Machine-learning estimates for possibly hypothetical materials (not simulated directly)

Task: estimate the ML-HSE06 result for CaGeSeO6 (P312).
Answer: estimated VBM–CBM gap 4.98 eV